a-Si₀.₆₇Al₀.₃₃Ox | ML-r2SCAN meta-GGA (remark: a learned potential made the glass) | formation energy per atom (ΔEf) -2.95 eV atom⁻¹
amorphous Te25As15Se60 | ML-r²SCAN+D3 (remark: a learned potential made the glass) | formation energy per atom (ΔEf) 0.05 eV atom⁻¹
amorphous As50Y31Sr14Ti5 oxide | ML-r2SCAN meta-GGA (remark: a learned potential made the glass) | formation energy per atom (ΔEf) -2.76 eV atom⁻¹
a-Si-La-Al-O-N (cation ratio Si:La:Al = 59:29:12, N/(N+O) = 0.2) | ML-r2SCAN meta-GGA (remark: a learned potential made the glass) | formation energy per atom (ΔEf) -2.79 eV atom⁻¹
a-Ge–As–Te–Se (26 at.% Ge, 22 at.% As, 36 at.% Te and 16 at.% Se) | ML-r²SCAN+D3 (remark: a learned potential made the glass) | formation energy per atom (ΔEf) 0.03 eV atom⁻¹
a-Si-Y-Sc-O-N (cation ratio Si:Y:Sc = 74:15:11, N/(N+O) = 0.1) | ML-r2SCAN meta-GGA (remark: a learned potential made the glass) | formation energy per atom (ΔEf) -2.90 eV atom⁻¹
amorphous Ta46Si40La14 oxide | ML-r2SCAN meta-GGA (remark: a learned potential made the glass) | formation energy per atom (ΔEf) -3.06 eV atom⁻¹
a-Sr-Si-Ta-O-N (cation ratio Sr:Si:Ta = 49:43:8, N/(N+O) = 0.24) | ML-r2SCAN meta-GGA (remark: a learned potential made the glass) | formation energy per atom (ΔEf) -2.68 eV atom⁻¹
a-Ga-La-Sc-O-N (cation ratio Ga:La:Sc = 47:41:12, N/(N+O) = 0.2) | ML-r2SCAN meta-GGA (remark: a learned potential made the glass) | formation energy per atom (ΔEf) -2.56 eV atom⁻¹
a-Si-Al-Y-Ti-O-N (cation ratio Si:Al:Y:Ti = 53:28:14:5, N/(N+O) = 0.33) | ML-r2SCAN meta-GGA (remark: a learned potential made the glass) | formation energy per atom (ΔEf) -2.44 eV atom⁻¹
amorphous Ge17Ga8S22Se53 | ML-r²SCAN+D3 (remark: a learned potential made the glass) | formation energy per atom (ΔEf) -0.20 eV atom⁻¹
a-Ga–Si–Se (7 at.% Ga, 14 at.% Si and 79 at.% Se) | ML-r²SCAN+D3 (remark: a learned potential made the glass) | formation energy per atom (ΔEf) -0.22 eV atom⁻¹